Rough figures, taken from calculations and perturbed at random

[approximate HSE06] hafnon, HfSiO4, complex of P at a Si site and a Si vacancy (remark: P_Si–v_Si(-5) has rearranged away from the named sites; P_Si–v_Si(-5) may not be converged; P_Si–v_Si can rearrange into a lower defect; v_Si(-4) may not be converged; v_Si can rearrange into a lower defect): complex binding energy for total charge -5 = -0.7 eV